{"formula": "GaSnHfOx glass (Ga:Sn:Hf = 55:32:13)", "xc": "ML-r2SCAN with HSE06's shift", "remark": "a learned potential made the glass; this method failed a lab check", "predicted optical band gap (Tauc) [eV]": 3.14}
{"formula": "LaIr5 on top of AlP(110)", "xc": "ML-r2SCAN", "interface energy E_int [J m⁻²]": -0.43}
{"formula": "intermetallic ErNi4Cd", "sg": "F-43m, No. 216", "xc": "ML-r2SCAN", "plasma frequency [eV]": 3.60}
{"formula": "ScGe(001) (Cmcm)/Li3P(10-10) (P63/mmc), coincidence cell 3", "xc": "ML-r2SCAN+rVV10 with HSE06 band edges", "remark": "this method failed a lab check", "electron injection barrier [eV]": -0.08}
{"formula": "Ag3TaSe2O2", "sg": "Cmm2, No. 35", "xc": "ML-HSE06", "predicted VBM–CBM gap [eV]": 1.94}
{"formula": "amorphous As16S33Se51", "xc": "ML-r2SCAN+D3", "remark": "a learned potential made the glass", "energy of formation per atom [eV atom⁻¹]": 0.05}
{"formula": "ZnBOx glass (Zn:B = 55:45)", "xc": "ML-r2SCAN", "remark": "a learned potential made the glass", "static dielectric constant ε0": 8.7}
{"formula": "AgBiW2O8 (silver bismuth tungsten oxide)", "sg": "C2/m, No. 12", "case": "interstitial silver diffusion, ion charge: 1, path: the easiest", "xc": "ML-HSE06 on a learned potential's paths", "activation barrier for hopping [eV]": 0.93}
{"formula": "KLiZnP2O7", "sg": "P21/c", "case": "Si on P's site", "xc": "ML-r2SCAN with HSE06 band edges", "remark": "further charges may be stable", "transition level ε(−/0) measured from the VBM [eV]": 2.21}
{"formula": "MgY on top of AlN(0001)", "xc": "ML-r2SCAN with HSE06 band edges", "remark": "this method failed a lab check", "electron injection barrier [eV]": 2.52}
{"formula": "ScPd3P2 (scandium palladium phosphide)", "sg": "C2/m, No. 12", "case": "(11-3) facet", "xc": "an ML model of the study of adsorption in HSE06+D4 (starting from r2SCAN+rVV10's structures)", "ΔE_O* (HSE06+D4) [eV]": -0.59}
{"formula": "SiAlTiOx glass (Si:Al:Ti = 62:25:13)", "xc": "ML-r2SCAN", "remark": "a learned potential made the glass", "energy of formation per atom [eV atom⁻¹]": -2.98}
{"formula": "W6Os7Ir2N3 (tungsten osmium iridium nitride)", "sg": "Pmm2, No. 25", "xc": "ML-r2SCAN", "predicted VBM–CBM gap [eV]": 0.00}
{"formula": "InHfSiOx glass (In:Hf:Si = 65:29:6)", "xc": "ML-r2SCAN+rVV10", "remark": "a learned potential made the glass", "Young's modulus E [GPa]": 113}
{"formula": "H in Ta at 550 K", "xc": "ML-r2SCAN", "free energy of solute segregation to grain boundaries [eV]": -0.62}
{"formula": "Y3Mg2", "sg": "R-3c", "xc": "ML-r2SCAN", "plasma frequency [eV]": 2.14}
{"formula": "YInS3 (yttrium indium sulfide)", "sg": "P-1, No. 2", "case": "(01-3) facet, from the bulk band edges", "xc": "ML-r2SCAN+rVV10", "IP [eV]": 6.41}
{"formula": "Cs2PtI6", "sg": "Fm-3m", "case": "(110) surface, from the bulk band edges", "xc": "ML-HSE06", "IP [eV]": 6.40}
{"formula": "Lu3AlO6 (lutetium aluminum oxide)", "sg": "R-3, No. 148", "case": "interstitial hydrogen (H_i)", "xc": "an ML model of the study of a defect (r2SCAN, against HSE06's band edges)", "remark": "further charges may be stable", "E_f(defect) at EF = (EV + EC)/2 for the most favorable chemical potentials [eV]": 1.44}
{"formula": "LiZn(111) (Fd-3m)/BaAgP(0001) (P63/mmc)", "xc": "ML-r2SCAN+rVV10 with HSE06 band edges", "remark": "this method failed a lab check", "electron injection barrier [eV]": 0.59}
{"formula": "Ti2Zr3Si (titanium zirconium silicide)", "sg": "R-3m, No. 166", "xc": "ML-r2SCAN", "r2SCAN plasma frequency [eV]": 2.72}
{"formula": "P63/mmc MoTe2(0001) on R-3c InF3(01-12)", "xc": "ML-r2SCAN+rVV10", "remark": "this method failed a lab check", "work of separation W_sep [J m⁻²]": 0.25}
{"formula": "Mg6Zr6Sc16Fe3Rh15", "sg": "Pmmm, No. 47", "xc": "ML-r2SCAN", "ΔHf [eV atom⁻¹]": -0.67}
{"formula": "Sr3Bi2Te2S4", "sg": "R-3m, No. 166", "xc": "ML-r2SCAN and r2SCAN+rVV10", "electronic contribution to the dielectric constant": 8.4}